Estimated by a model fitted to DFT

TaB(101) (CrB type) with a Ce(111) overlayer; estimated r²SCAN+rVV10 (remark: this method has passed no lab check, and failed one on pairs that react); W_sep 3.5 J m-2
Al(111)/Zr5Ge3(10-10) stack; estimated r²SCAN+rVV10; W_sep 3.2 J m-2
ZrNi3(0001)/Ni3B(010) stack; estimated r²SCAN+rVV10; W_sep 4.7 J m-2
Ni2In3(01-11)/Zr5Te6(11-20) stack; estimated r²SCAN+rVV10; W_sep 1.6 J m-2
Mg4Nb2O9(0001)/BaMg2P2(0001) stack; estimated r²SCAN+rVV10; W_sep 1.2 J m-2
AlGaAs2(100) [zincblende (110)]/Se(10-10) stack; estimated r²SCAN+rVV10; W_sep 0.6 J m-2
Pt2Si(112)/NbAu2(10-11) stack; estimated r²SCAN+rVV10; W_sep 3.1 J m-2
TiAlN2(001) [rock salt (100)]/ScPdSb(100) stack; estimated r²SCAN+rVV10 (remark: this method failed a lab check: work of separation); W_sep 1.8 J m-2
TaON(111)/Bi2OS2(001) stack; estimated r²SCAN+rVV10; W_sep 0.5 J m-2
RuB2(110)/InGaP2(100) [zincblende (110)] stack; estimated r²SCAN+rVV10 (remark: this method failed a lab check: work of separation); W_sep 2.2 J m-2
SnO2(101)/trigonal La2O3(01-11) stack; estimated r²SCAN+rVV10; W_sep 1.6 J m-2
LiCl(100)/Ba2OTe(001) stack; estimated r²SCAN+rVV10; W_sep 0.3 J m-2
InSb(100)/TeO2(101) stack; estimated r²SCAN+rVV10; W_sep 0.6 J m-2
Pm-3m TbZn(110) on Fm-3m RbBr(100); estimated r²SCAN+rVV10 (remark: this method failed a lab check: work of separation); W_sep 0.5 J m-2
SrPd5(0001)/rhombohedral Al2O3(0001) stack; estimated r²SCAN+rVV10 (remark: this method failed a lab check: work of separation); W_sep 1.7 J m-2
NbGa3(101)/CuS(0001) stack; estimated r²SCAN+rVV10; W_sep 1.8 J m-2